Estimates from a network trained on simulations for known or invented materials

[ML-r²SCAN] NbRh/6H-SiC(0001̄): interface energy per unit area = 0.87 J/m2
[ML-r²SCAN] RhAs/3C-SiC(001): interface energy per unit area = 0.97 J/m2
[ML-r²SCAN] MgEr/BP(110): interface energy per unit area = -0.62 J/m2
[ML-r²SCAN] Ti5Ge3 on β-Ga2O3(-201): interface energy per unit area = -2.33 J/m2
[ML-r²SCAN] TiOs/AlAs(001): interface energy per unit area = 1.47 J/m2
[ML-r²SCAN] LaC₂/H-terminated diamond(110): interface energy per unit area = 0.18 J/m2
[ML-r²SCAN] ScNiGa₂/ZnS(110): interface energy per unit area = 0.02 J/m2
[ML-r²SCAN] ScPd₃/InGaP₂(001): interface energy per unit area = 0.13 J/m2
[ML-r²SCAN] Mo3Si on ZnS(001): interface energy per unit area = 1.47 J/m2
[ML-r²SCAN] NbGa₃/AlGaAs₂(001): interface energy per unit area = 1.09 J/m2
[ML-r²SCAN] LaH₂/CdS(0001̄): interface energy per unit area = -2.42 J/m2
[ML-r²SCAN] Ca₅Sb₃/AlGaN₂(0001): interface energy per unit area = 1.13 J/m2